Learned estimates of DFT results for possibly hypothetical materials.

| crystal | symmetry | method | predicted band gap [eV] |
|---|---|---|---|
| hexagonal HfI₂ | P6₃/mmc, #194 | ML-HSE | 0.80 |
| tetragonal CsCaF₃ (cesium calcium fluoride) | P-4m2, #115 | ML-G0W0@HSE06 with spin-orbit coupling | 11.03 |